Properties predicted by machine learning for real and hypothetical materials.

Pd(001) on a Ti-terminated Ti$_2$AlN(0001) substrate | ML-r²SCAN+rVV10 (remark: this method failed a lab check) | interfacial cleavage energy: 5.9 J m⁻²
In(101) on a LaB$_6$(111) substrate | ML-r²SCAN+rVV10 (remark: this method failed a lab check) | interfacial cleavage energy: 0.9 J m⁻²
Ni(001) on a ZrSi(111) substrate | ML-r²SCAN+rVV10 (remark: this method failed a lab check) | interfacial cleavage energy: 4.2 J m⁻²
Al(111) on a Ni$_2$Si(101) substrate | ML-r²SCAN+rVV10 (remark: this method failed a lab check) | interfacial cleavage energy: 3.1 J m⁻²
Cr(110) on Mo-ended Mo3Si(001) (A15 structure) | ML-r²SCAN+rVV10 (remark: this method failed a lab check) | interfacial cleavage energy: 4.0 J m⁻²
Pt(111) on a KCl(001) substrate | ML-r²SCAN+rVV10 (remark: this method failed a lab check) | interfacial cleavage energy: 0.5 J m⁻²
Pt(111) on a Pd$_2$Si(11−21) substrate | ML-r²SCAN+rVV10 (remark: this method failed a lab check) | interfacial cleavage energy: 3.7 J m⁻²
Ag(111) on a BeO(11−20) substrate | ML-r²SCAN+rVV10 (remark: this method failed a lab check) | interfacial cleavage energy: 0.5 J m⁻²